Properties predicted by machine learning for known or invented materials (not simulated directly).

[ML-r²SCAN+rVV10] BaAl₂O₄ [C2, no. 5]: static relative permittivity = 10.6
[ML-r²SCAN+U+rVV10 and HSE06] NaBiH4P4O14 [P-1]: clamped-ion dielectric permittivity ε(∞) = 2.69
[ML-r²SCAN] a-Fe₄₃Co₂₃Ta₈B₂₆ (remark: a learned potential made the glass): per-atom formation energy = -0.03 eV atom⁻¹
[ML-r²SCAN+D3] amorphous Ge40Sb15Se45 (remark: a learned potential made the glass): ΔE_form = -0.08 eV atom⁻¹
[ML-r²SCAN] a-HfSiO₄ with a GaSi metal gate (remark: a learned potential made the glass; this method failed a lab check): WF_eff = 4.18 eV
[ML-r²SCAN] Sr₃Mn₂Al₃Ni₈ [Fmm2, no. 42]: bulk modulus = 79 GPa
[ML-r²SCAN+rVV10 with HSE06 band edges] V (110) on top of Sb₂O₃ (100): electron Schottky barrier = 1.00 eV
[ML-RPBE] AgPt₇Ga₂ [I4/mmm, no. 139], (116) surface plane: DFT-RPBE H₂O adsorption energy = -0.18 eV
[ML-r²SCAN] Zr5InPd5Au6 [P4/mmm]: heat of formation = -0.67 eV atom⁻¹
[ML-r²SCAN+rVV10] SiTe₂ (0001) grown on bcc Ni (100) (remark: this method failed a lab check): separation work = 2.55 J m⁻²
[ML-HSE06+D3] Na₂Li₂BaAg₂ [R3̄m, no. 166]: heat of formation = -0.06 eV atom⁻¹
[ML-r²SCAN+rVV10] Cs₆Po₂O [P3̄m1, no. 164]: effective mass of electrons = 0.29 m_0